Estimates for ideal, clean interfaces

- Fm-3m Al(100) on F-43m ScNiBi(100): ML-r²SCAN+rVV10 (remark: this method failed a lab check: work of separation) ideal work of separation (W_sep) 2.3 J/m²
- cubic NbRuSb (110)/cubic Mg₂Si (110) junction: ML-r²SCAN+rVV10 ideal work of separation (W_sep) 2.53 J/m²
- hexagonal TaS₂ (0001)/tetragonal TaO₂ (101) junction: ML-r²SCAN+rVV10 ideal work of separation (W_sep) 1.52 J/m²
- trigonal Ti₃O (0001)/cubic FeNi₃ (110) junction: ML-r²SCAN+rVV10 ideal work of separation (W_sep) 5.64 J/m²
- orthorhombic SrNbO₃ (010)/rhombohedral LiCoO₂ (101̄4) junction: ML-r²SCAN+rVV10 (remark: this method failed a lab check: work of separation) ideal work of separation (W_sep) 2.56 J/m²
- cubic TbMg (110)/cubic NdCd (100) junction: ML-r²SCAN+rVV10 ideal work of separation (W_sep) 1.84 J/m²
- cubic Co₂MnGa (110)/orthorhombic GdScO₃ (100) junction: ML-r²SCAN+rVV10 (remark: this method failed a lab check: work of separation) ideal work of separation (W_sep) 1.95 J/m²
- tetragonal TiH₂ (101)/rhombohedral LaAlO₃ (011̄2) junction: ML-r²SCAN+rVV10 (remark: this method failed a lab check: work of separation) ideal work of separation (W_sep) 1.27 J/m²
- TiSi₂ (001) (Fddd)/hexagonal NbSe₂ (0001) junction: ML-r²SCAN+rVV10 ideal work of separation (W_sep) 1.24 J/m²
- tetragonal AgGaSe₂ (101)/monoclinic Te₂O₅ (001) junction: ML-r²SCAN+rVV10 ideal work of separation (W_sep) 0.87 J/m²
- I4/mmm In(001) on I-43d Y2C3(100): ML-r²SCAN+rVV10 ideal work of separation (W_sep) 1.64 J/m²
- Ag(001) on Si-ended Mo5Si3(110) (W5Si3 structure): ML-r²SCAN+rVV10 (remark: this method has passed no lab check, and failed one on pairs that react) separation work 2.01 J/m²
- cubic HoTl (110)/cubic BP (110) junction: ML-r²SCAN+rVV10 (remark: this method failed a lab check: work of separation) ideal work of separation (W_sep) 2.15 J/m²
- Na (110) deposited on TiSi₂ (010) (C54 structure): ML-r²SCAN+rVV10 (remark: this method has passed no lab check, and failed one on pairs that react) separation work 1.19 J/m²
- Zr (0001) deposited on B-ended ReB₂ (0001) (rhenium diboride structure): ML-r²SCAN+rVV10 (remark: this method has passed no lab check, and failed one on pairs that react) separation work 4.89 J/m²
- cubic ScPt₃ (110)/cubic InTe (100) junction: ML-r²SCAN+rVV10 ideal work of separation (W_sep) 2.32 J/m²
- tetragonal Ti₂N (210)/orthorhombic Ti₃B₄ (001) junction: ML-r²SCAN+rVV10 ideal work of separation (W_sep) 3.23 J/m²
- hexagonal Ti (101̄0)/tetragonal Nb₃Si₂ (100) junction: ML-r²SCAN+rVV10 ideal work of separation (W_sep) 4.7 J/m²
- W (110) deposited on MoO₃ (100) (molybdite structure): ML-r²SCAN+rVV10 (remark: this method failed a lab check: a work of adhesion's change between two substrates) separation work 2.04 J/m²
- P63/mmc Ti2GaC(0001) on F-43m ZnSe(110): ML-r²SCAN+rVV10 (remark: this method failed a lab check: work of separation) ideal work of separation (W_sep) 2.74 J/m²
- hexagonal LiO (101̄2)/cubic HoNiSb (110) junction: ML-r²SCAN+rVV10 ideal work of separation (W_sep) 3.31 J/m²
- Cu₃Au (111) deposited on HfO₂ (100) (polar orthorhombic hafnia structure): ML-r²SCAN+rVV10 (remark: this method failed a lab check: a work of adhesion's change between two substrates) separation work 0.86 J/m²
- trigonal PtSe₂ (0001)/cubic Ta (100) junction: ML-r²SCAN+rVV10 ideal work of separation (W_sep) 2.98 J/m²
- Im-3m Ta(100) on P63/mmc Ti(0001): ML-r²SCAN+rVV10 ideal work of separation (W_sep) 4.34 J/m²
- Pm-3m YPt3(100) on F-43m BP(100): ML-r²SCAN+rVV10 (remark: this method failed a lab check: work of separation) ideal work of separation (W_sep) 4.24 J/m²
- Fm-3m Co2MnSi(110) on Fd-3m ZnAl2S4(110): ML-r²SCAN+rVV10 (remark: this method failed a lab check: work of separation) ideal work of separation (W_sep) 1.39 J/m²
- cubic PbS (100)/orthorhombic CaCl₂ (100) junction: ML-r²SCAN+rVV10 ideal work of separation (W_sep) 0.39 J/m²
- orthorhombic TiSi (210)/cubic NbN (100) junction: ML-r²SCAN+rVV10 ideal work of separation (W_sep) 1.9 J/m²
- Im-3m Na(100) on P-3m1 BaMg2P2(10-11): ML-r²SCAN+rVV10 (remark: this method failed a lab check: work of separation) ideal work of separation (W_sep) 0.47 J/m²
- cubic Fe₃Si (100)/cubic SrTiO₃ (110) junction: ML-r²SCAN+rVV10 (remark: this method failed a lab check: work of separation) ideal work of separation (W_sep) 1.87 J/m²
- In(101) on ReB2(11−20) (rhenium diboride structure): ML-r²SCAN+rVV10 (remark: this method has passed no lab check, and failed one on pairs that react) separation work 2.57 J/m²
- Pm-3m ErMg(100) on Fd-3m ZnGa2O4(100): ML-r²SCAN+rVV10 (remark: this method failed a lab check: work of separation) ideal work of separation (W_sep) 4.15 J/m²